Estimated by a model fitted to DFT

surrogate HSE06 hybrid DFT run on c-elemental silicon, complex of a copper interstitial defect and a sodium interstitial defect (remark: shallow levels aren't counted) finished: transition level above valence band (+1/0) = 0.95 eV